Machine-learning estimates, not calculations

ML-estimated r2SCAN+rVV10 gives Pm-3m Sc3InN (110)/Fm-3m Co2MnSi (110) a work of separation of 2.56 J/m².
ML-estimated r2SCAN+rVV10 predicts that Fd-3m HfW2 (100)/F-43m GaP (100) (remark: this method failed a lab check: work of separation) has a work of separation of 4.58 J/m².
ML-estimated r2SCAN+rVV10 gives F-43m GaAs (110)/R-3m CaGa2As2 (11-20) a work of separation of 0.85 J/m².
ML-estimated r2SCAN+rVV10 predicts that Pm-3m YbHg (111)/Fm-3m PtSn2 (111) has a work of separation of 1.75 J/m².
ML-estimated r2SCAN+rVV10 gives P4/mmm FePt (001)/Pnma Co2Si (101) a work of separation of 4.67 J/m².
ML-estimated r2SCAN+rVV10 gives P42/nmc Nb4O5(100) on P-62m Pd2Ge(10-10) a work of separation of 3.2 J/m².
ML-estimated r2SCAN+rVV10 gives Im-3m Ta (100)/R-3m TlSbTe2 (11-20) (remark: this method failed a lab check: work of separation) a work of separation of 2.74 J/m².
ML-estimated r2SCAN+rVV10 gives Zn (0001) on a CaSnO3 (001) substrate (remark: this method failed a lab check: a work of adhesion's change between two substrates) a work of separation of 1.02 J/m².
ML-estimated r2SCAN+rVV10 gives Pnma YAlO3 (100)/R-3m Sr3P2O8 (01-12) a work of separation of 1.75 J/m².
ML-estimated r2SCAN+rVV10 predicts that C2/m Sr2Ru3O10 (100)/P63/mmc Nb4AlC3 (0001) has a work of separation of 3.79 J/m².
ML-estimated r2SCAN+rVV10 predicts that Ca (001) on a Ta-terminated Ta2N (0001) substrate (remark: this method has passed no lab check, and failed one on pairs that react) has a work of separation of 2.35 J/m².
ML-estimated r2SCAN+rVV10 gives P213 CoSi (110)/Pnnm PtO2 (100) (remark: this method failed a lab check: work of separation) a work of separation of 3.9 J/m².
ML-estimated r2SCAN+rVV10 gives Cmcm BaPd (111)/P4/mmm MnAl (001) a work of separation of 1.92 J/m².
ML-estimated r2SCAN+rVV10 predicts that Pm-3m TaIr3 (100)/P-6m2 MoP (10-10) has a work of separation of 4.56 J/m².
ML-estimated r2SCAN+rVV10 gives Pnma CaH2 (100)/I-42d SiO2 (001) a work of separation of 2.19 J/m².
ML-estimated r2SCAN+rVV10 gives P63/mmc SrAgP(10-14) on P212121 As2O5(100) a work of separation of 2.45 J/m².
ML-estimated r2SCAN+rVV10 gives Pm-3m MgPd (110)/Pnma YScO3 (100) (remark: this method failed a lab check: work of separation) a work of separation of 1.52 J/m².
ML-estimated r2SCAN+rVV10 predicts that R-3m NaYS2 (10-14)/Fdd2 Au2O3 (110) has a work of separation of 2.52 J/m².
ML-estimated r2SCAN+rVV10 predicts that Ba(110) on Sr-ended SrVO3(001) (cubic perovskite structure) (remark: this method has passed no lab check, and failed one on pairs that react) has a work of separation of 0.79 J/m².
ML-estimated r2SCAN+rVV10 gives P-62m TaN (11-20)/Cmcm LaRh (010) a work of separation of 2.25 J/m².
ML-estimated r2SCAN+rVV10 gives Fm-3m Pb(100) on Fd-3m MgIn2S4(100) (remark: this method failed a lab check: work of separation) a work of separation of 0.49 J/m².
ML-estimated r2SCAN+rVV10 gives Pa-3 PdSb2 (110)/P-6m2 MoP (10-10) a work of separation of 1.68 J/m².
ML-estimated r2SCAN+rVV10 gives Rh(111) on WO3(−101) (monoclinic tungsten trioxide structure) (remark: this method failed a lab check: a work of adhesion's change between two substrates) a work of separation of 0.78 J/m².
ML-estimated r2SCAN+rVV10 gives P-6m2 TaN (10-11)/R-3c InF3 (01-12) (remark: this method failed a lab check: work of separation) a work of separation of 3.07 J/m².